Properties predicted by machine learning for known or invented materials (not simulated directly)

According to ML-r²SCAN+U, Cu8 Fe1 Li14 O30 V7(010) surface in P-1 has a surface energy γ of 0.63 J m⁻².

According to ML-r2SCAN meta-GGA, Ba1 Bi2 O7 Rb2(103) surface in I4/mmm has a surface energy γ of 0.71 J m⁻².

According to ML-r2SCAN meta-GGA, Cs1 I2 K1(111) surface in C2/c has a surface energy γ of 0.13 J m⁻².

According to ML-GGA-PBEsol, As1 Mg3 P1(100) surface in Pm-3m has a surface energy γ of 0.70 J m⁻².